However they are worded, all statements below give machine-learned estimates of the named method's results, not calculations or measurements. Some random noise has been added.

For the defect-pair binding energy for rock-salt MgO with P on the O sublattice sitting right next to Pt at an interstitial site (remark: all defects neutral), the ML-predicted HSE06 value is about 5.0 eV.
Method: ML-predicted HSE06; property: neutral-state binding energy; structure: Sb at a site normally held by N and the Hf interstitial side by side in Si3N4 (P63/m); value: about -0.2 eV.
ML-predicted HSE06 neutral binding energy (referenced to the two isolated neutral defects, positive if pairing is favoured) for the nearest-neighbour configuration of the B_i defect and substitutional Co on the B site in cubic BN: about 2.2 eV.
The ML-predicted HSE06 functional places the interstitial trapping energy for Sc at an interstitial site bound to a vacant site bordered by four Bi in substitutional positions in Si (remark: all defects neutral) at 1.2 eV.
Turning to Ru substituting for Ge adjacent to a single In atom replacing Ge in SiGe, the ML-predicted HSE06 neutral binding energy (referenced to the two isolated neutral defects, positive if pairing is favoured) amounts to 0.23 eV.
The ML-predicted HSE06 neutral-pair binding energy (positive when the pair is more stable than its separate neutral parts) for Na on the Si sublattice and a single Si vacancy on neighbouring sites in silicon is about 2.6 eV.
For H at an interstitial site placed at the Mo3Si-on-Ge(111) interface (remark: an idealized interface), the segregation energy per atom (most stable interface position minus a position inside the semiconductor) at the ML-predicted r2SCAN level of theory is -1.29 eV.
Next is the Pd_i defect at an interface site in the NiSi (MnP type)/Ge(110) stack (remark: an idealized interface), where ML-predicted r2SCAN puts the segregation energy (energy change on moving the dopant from inside the semiconductor to its most stable interface site) at -1.5 eV.
The value we adopt for the ML-predicted r2SCAN+rVV10 relaxed separation energy per unit area of Sn(100) deposited over a sheet density of 1.2e15 S atoms per cm² on ReB2(11-20) (rhenium diboride structure) (remark: this method has passed no lab check, and failed one on pairs that react) is about 0.37 J/m2.
The ML-predicted HSE06 value of the binding energy (energy released when two neutral defects form a neutral pair) for the first-neighbour pair formed by an interstitial C atom and the Nb interstitial in SiGe (F-43m) is 1.69 eV.
For an interstitial S atom in the first coordination shell of one Be atom in place of a host Ge atom in SiGe, the ML-predicted HSE06 binding energy (drop in energy from two distant neutral defects to one neutral pair) is 1.67 eV.
At the ML-predicted r2SCAN level, the relaxed work of separation (impurity left on the energetically preferred surface) for an overlayer of In(101) on β-gallia-type Al2O3(100) with O at a dose of 1.2e15 cm^-2 at the buried interface (remark: not checked against measurements) is 1.0 J/m².
Here the relaxed adhesion energy (work per area to split the interface, minimized over which surface keeps the impurity) for tetragonal zirconia-type ZrO2(101) covered first with 9.9 atoms of O per square nanometre and then with Ni(001) (remark: not checked against measurements) is given by ML-predicted r2SCAN as 0.6 J/m².
If you need the segregation energy (minimum dopant energy over interface sites minus its energy within the semiconductor) for P substituting for Si at the Si(001) face beneath a layer of amorphous Ga0.7La0.3O1.5 (remark: an idealized interface; a learned potential made the glass), ML-predicted r2SCAN gives -0.6 eV.
For one Mg atom in place of a host Ti atom and Te substituting for O in adjacent positions in the rutile TiO2 lattice, the ML-predicted HSE06 binding energy (neutral pair relative to its separate neutral parts, positive if bound) is 3.01 eV.
The entry for TiN(001) on pseudobrookite-type Ta3N5(110) with an amount of S equivalent to 0.38 ML where the two meet (remark: not checked against measurements) records the ML-predicted r2SCAN work of separation (relaxed, with the impurity staying on whichever surface gives the lower energy) as 0.4 J/m2.
The dopant segregation energy for Bi on a host lattice site sitting between the Sc film and the Ge(001) surface (remark: an idealized interface), according to ML-predicted r2SCAN, is about -0.70 eV.
What does ML-predicted r2SCAN give for the relaxed work of separation (cost per unit area of detaching the film, with the impurity on the more favourable face) of Ni(001) deposited over Cr at 5.0 atoms per nm² on TiN(001) (rock salt structure) (remark: not checked against measurements)? 3.2 J/m².
